amorphous Si0.85B0.15OxNy (N/(N+O) = 0.83) by ML-r2SCAN with HSE06's shift (remark: a learned potential made the glass; this method failed a lab check) => estimated Tauc bandgap Eg 4.6 eV
amorphous Sb49Si7Te25S19 by ML-r2SCAN with HSE06's shift (remark: a learned potential made the glass; this method failed a lab check) => estimated Tauc bandgap Eg 0.6 eV